# Values estimated by a neural network for known or invented materials

We ran ML-r2SCAN on Ni₃Tm₂V [P4/mmm] and found that its product of resistivity and mean free path is 13.8 ×10⁻¹⁶ Ω m².
We ran ML-r2SCAN on CaO₆Pd₃Ru₂ [Cmcm] and found that its energy of the lowest non-ferromagnetic order relative to the ferromagnetic state is -6 meV per magnetic atom.
When FeRh₆Te₅ [Immm] is calculated with ML-r2SCAN (remark: probably metallic, and in good metals electrons carry most of the heat), the minimum lattice contribution to the thermal conductivity is 0.699 W/m·K.
We ran ML-r2SCAN on Ga₂S₉Sm₄ [P2₁/c] and found that its conduction-band polaron binding energy is 69 meV.